Wherever a method is named below, the value is a machine-learned estimate of what it would give, not a calculation or measurement. Some random noise has been added.

Going by surrogate HSE06, the total cluster binding energy for the vacancy-dopant cluster Se3NV in diamond-cubic Ge (Fd-3m, No. 227) (remark: all defects neutral) should be about 8.7 eV.
In the case of a vacancy with three Zn on neighbouring lattice sites in diamond-cubic germanium, the full dissociation energy (cost of separating the cluster into a vacancy and individual dopants, all neutral) from surrogate HSE06 is 3.3 eV.
If surrogate HSE06 is used for a vacancy with one Al and one Sb on neighbouring lattice sites in Si (silicon), the resulting vacancy-dopant cluster binding energy (amount by which the neutral cluster lies below all its isolated neutral parts) is 3.00 eV.
What does surrogate HSE06 give for the binding energy (positive if they attract) (between neutral defects) of a boron–zirconium defect pair ($\mathrm{B_{Ge}}$–$\mathrm{Zr_{Ge}}$) in zinc-blende Si$_{0.5}$Ge$_{0.5}$ (F-43m, an ordered alloy)? 0.3 eV.
Modelling the Pd–O complex (Pd_i–O_Si) in zinc-blende Si0.5Ge0.5 (an ordered alloy) with surrogate HSE06, one finds that the association energy (neutral defects, energy released on pairing) is about 2.0 eV.
